These calculated values have been blurred a little, so none is exact

Si2N2O [Cmc21], C migration by the interstitial mechanism, orthorhombic, charge 0
functional: approximate r²SCAN
remark: At the highest saddle the closed shell isn't the lowest electronic state
migration barrier for 3D diffusion: 3.23 eV

4H-SiC [P63mc], Ge_Si–O_C pair
functional: approximate HSE06
pair binding energy (positive = bound) for Ge_Si^0 + O_C^+1 ⇌ (Ge_Si–O_C)^+1: 0.4 eV

fluorite-type CaF2, migration of the bromine interstitial, -1 charge state
functional: approximate r²SCAN
migration barrier within the (1 1 1) plane: 0.41 eV

Si-I, Zn_Si–V_Si pair
functional: approximate HSE06
pair binding energy (positive = bound) for Zn_Si^-1 + V_Si^0 ⇌ (Zn_Si–V_Si)^-1: 2.05 eV

cubic Y2O3, N_O–N_O pair
functional: approximate HSE06
E(+1/−2) - E_VBM: 3.02 eV

zinc-blende GaAs [F-43m], S_As–Si_Ga pair
functional: approximate HSE06
E(+1/0) - E_VBM: 0.98 eV

beta-Si3N4, Hf_Si–V_N pair
functional: approximate HSE06
pair binding energy (positive = bound) for Hf_Si^0 + V_N^-1 ⇌ (Hf_Si–V_N)^-1: 2.34 eV

α-quartz SiO2 [P3221], Mg_Si–Na_i pair
functional: approximate HSE06
remark: the host may rearrange around Mg_Si–Na_i(+2); the host may rearrange around Mg_Si(+1); a lower state of Mg_Si(+1) may be missing
pair binding energy (positive = bound) for Mg_Si^+1 + Na_i^+1 ⇌ (Mg_Si–Na_i)^+2: 0.47 eV

zinc-blende ZnTe, Cl_Te–V_Zn pair
functional: approximate HSE06
pair binding energy (positive = bound) for Fermi energy at mid-gap: 1.66 eV

ZrHfO4 [Pc], C_O–H_i pair, ordered alloy phase
functional: approximate HSE06
E(+1/−1) - E_VBM: 3.07 eV

wurtzite GaN [P63mc], C_Ga–Mn_Ga pair
functional: approximate HSE06
pair binding energy (positive = bound) for C_Ga^+1 + Mn_Ga^0 ⇌ (C_Ga–Mn_Ga)^+1: 0.1 eV

monoclinic HfO2 [P21/c], N on O's site next to interstitial F
functional: approximate HSE06
remark: N_O–F_i(0) can rearrange into a lower defect; N_O–F_i can rearrange into a lower defect
E(0/−2) - E_VBM: 2.85 eV

m-ZrO2, Nb_Zr–F_i pair
functional: approximate HSE06
remark: Nb_Zr–F_i can rearrange into a lower defect; F_i can rearrange into a lower defect
pair binding energy (positive = bound) for Nb_Zr^0 + F_i^-1 ⇌ (Nb_Zr–F_i)^-1: 0.19 eV

zinc-blende SiGe, Sb_Si–V_Si pair, ordered alloy phase
functional: approximate HSE06
remark: Sb_Si–v_Si(-2) can rearrange into a lower defect; Sb_Si–v_Si can rearrange into a lower defect
pair binding energy (positive = bound) for Sb_Si^+1 + V_Si^-3 ⇌ (Sb_Si–V_Si)^-2: 0.91 eV

C [Fd-3m], Be_C defect
functional: approximate HSE06
E(+1/0) - E_VBM: -0.2 eV

ZnGaInO4 [P2/m], Ga_Zn–W_In pair, ordered alloy phase
functional: approximate HSE06
pair binding energy (positive = bound) for neutral pair from neutral constituents: -0.06 eV

zinc-blende GaSb, Si_Sb–Si_Sb pair
functional: approximate HSE06
pair binding energy (positive = bound) for Fermi energy at the conduction band edge: 0.18 eV

zircon-type ZrSiO4, Al_Si–Y_Zr pair
functional: approximate HSE06
pair binding energy (positive = bound) for Fermi energy at mid-gap: -0.12 eV

wurtzite BeO, B_Be–F_O pair
functional: approximate HSE06
remark: B_Be–F_O(-3) can rearrange into a lower defect; B_Be–F_O can rearrange into a lower defect
pair binding energy (positive = bound) for B_Be^-2 + F_O^-1 ⇌ (B_Be–F_O)^-3: 3.11 eV

alpha-Al2O3, C_Al–O_i pair
functional: approximate HSE06
remark: some electrons of C_Al–O_i(-5) may be the host's own; C_Al–O_i(-5) may not be converged
E_CBM - E(−3/−5): 1 eV

wurtzite AlN, S_N–N_i pair
functional: approximate HSE06
remark: the host may rearrange around S_N–N_i(-2)
pair binding energy (positive = bound) for S_N^+1 + N_i^-3 ⇌ (S_N–N_i)^-2: 1.57 eV

h-BN [P63/mmc], N_B defect
functional: approximate HSE06
E_CBM - E(+1/0): 3.58 eV

2H-MoS2 [P63/mmc], N_S–Nb_Mo pair
functional: approximate HSE06
pair binding energy (positive = bound) for N_S^-1 + Nb_Mo^-1 ⇌ (N_S–Nb_Mo)^-2: -0.59 eV

CuAu-I ordered InGaAs2 [P-4m2], S on As's site next to Zn on Ga's site, an ordered alloy
functional: approximate HSE06
pair binding energy (positive = bound) for Fermi energy at mid-gap: 0.42 eV

bcc Mo, molybdenum-vacancy-assisted migration of molybdenum-site zirconium
functional: approximate r²SCAN
migration barrier for 3D diffusion: 2.14 eV

β-Ga2O3 [C2/m], Hf on Ga's site next to S on O's site
functional: approximate HSE06
E_CBM - E(+3/+1): 2.8 eV

diamond-cubic Ge [Fd-3m], Sb_Ge–H_i pair
functional: approximate HSE06
pair binding energy (positive = bound) for Sb_Ge^+1 + H_i^-1 ⇌ (Sb_Ge–H_i)^0: 0.93 eV

zinc-blende GaP, N_P–V_Ga pair
functional: approximate HSE06
remark: N_P–v_Ga can rearrange into a lower defect
E(−2/−3) - E_VBM: 1.1 eV

rutile TiO2, titanium-vacancy-assisted migration of titanium-site tantalum, -3 charge state
functional: approximate r²SCAN
migration energy barrier along the [0 0 1] direction: 2.05 eV

rhombohedral AlLaO3 [R-3c], Ca_La–Sr_La pair
functional: approximate HSE06
E(+1/0) - E_VBM: 0.06 eV

wurtzite ZnO, In_Zn–S_O pair
functional: approximate HSE06
pair binding energy (positive = bound) for Fermi energy at mid-gap: -0.27 eV